# Machine-learning estimates for materials that may not exist (not simulated directly)

At the ML-r2SCAN level, a film of crystalline V3TiN4 on a-Al2O3 (remark: a learned potential made the glass; this method failed a lab check) shows an effective work function of the metal on the dielectric of 3.77 eV.

According to ML-r2SCAN+rVV10, Fm-3m Pb(111) deposited on R-3m KYS2(0001) (remark: this method failed a lab check) has a separation work of 0.25 J/m^2.

According to ML-r2SCAN, monoclinic Na6Ge2S7 (C2/c) has a shear modulus of 12.7 GPa.

According to ML-r2SCAN+rVV10, without spin-orbit coupling, over all directions, orthorhombic MgOsO4 (Cmmm) has an electron band mass of 1.83 mₑ.

According to ML-r2SCAN, quasi-harmonic to first order, Pd4Rh3Sn (R3) has a r²SCAN orientation-averaged coefficient of linear thermal expansion at 300 K of 11.4 ×10⁻⁶ K⁻¹.

According to ML-r2SCAN+rVV10 with HSE06 band edges, P42/mnm MgF2(110) on F-43m BeS(110) has a valence band offset Ev(film) − Ev(substrate) of -4.88 eV.

At the ML-r2SCAN+rVV10 level, a (001)-oriented monoclinic Mg2SbN3 surface (C2/m) shows a specific surface energy of 1.89 J/m^2.

At the ML-HSE06 level, monoclinic CuFeO3 (C2/m) shows an estimated Eg of 1.52 eV.

According to ML-r2SCAN, rhombohedral RhBePd2 (R3m) has a plasma frequency of 6.24 eV.

At the ML-r2SCAN level, SnY7 (C2/c) shows an estimated Eg of 0.00 eV.

According to ML-RPBE, a (104)-oriented tetragonal ordered Mg0.5Hg0.5In surface (P4/mmm) has an electron work function of 3.76 eV.

At the ML-HSE06 level, tetragonal TaTi2MnO8 (I41md) shows a high-frequency dielectric constant of 5.54.

According to ML-r2SCAN with HSE06 band edges, a substitutional Ge impurity at the As site in cubic AlAs (F-43m) (remark: further charges may be stable) has a trap level Et − Ev (0/-) of 0.56 eV.

At the ML-r2SCAN+rVV10 level, Na(110) on Al-ended Ti3AlC2(0001) (312 MAX structure) (remark: this method failed a lab check) shows an ideal work of separation (W_sep) of 1.03 J/m^2.

At the ML-r2SCAN+rVV10 level, Si0.48Ge0.31Al0.21O1.9 glass (remark: a learned potential made the glass) shows a volumetric mass density of 2.80 g/cm³.

According to ML-r2SCAN+rVV10, Sn0.45Si0.26Nb0.15Al0.14O2 glass (remark: a learned potential made the glass) has a volumetric mass density of 4.68 g/cm³.

At the ML-r2SCAN+rVV10 with HSE06 band edges level, a substitutional F impurity at the Te site in monoclinic Ga2Te3 (Cc) (in the growth that favours it most) (remark: further charges may be stable) shows an energy of defect formation with the Fermi level at the gap centre of 1.36 eV.

At the ML-HSE06 level, a missing Se atom in orthorhombic BaHfSe3 (Pnma) (remark: further charges may be stable) shows a trap level Et − Ev (+/0) of 1.31 eV.

At the ML-r2SCAN level, a (310)-oriented orthorhombic Al2Ga8As9P surface (Cmc21) shows a specific surface energy of 0.72 J/m^2.

At the ML model of a dielectric-dependent hybrid with spin–orbit coupling level, Ca0.5Pb0.5Zr0.25Ti0.75O3/SrHfO3 on BaSnO3(001) (remark: this method failed a lab check) shows a conduction band offset Ec(second layer) − Ec(first layer) of 2.31 eV.

At the ML-r2SCAN level, orthorhombic CaYMg2Bi4 (Pnma) shows a bulk modulus K of 40.4 GPa.

At the ML-r2SCAN+rVV10 level, a (001)-oriented triclinic LiCa2Cl5 surface (P-1) shows an ionization energy of 8.12 eV.

At the ML-r2SCAN level, a (0001)-oriented rhombohedral Cs2GeTe3O12 surface (R-3m) (from the bulk band edges) shows an ionization energy of 5.57 eV.

According to ML-r2SCAN, tetragonal SrCaAg2As2 (P4/nmm) has a directionally averaged lattice thermal conductivity κl at 300 K for a monoisotopic composition (Peierls–Boltzmann equation, r2SCAN) of 1.08 W m-1 K-1.